Predictions of a model fitted to DFT for possibly hypothetical materials.

We ran ML-evGW0 on GaBiTeS2 (C2/m) and found that its estimated band gap is 1.8 eV.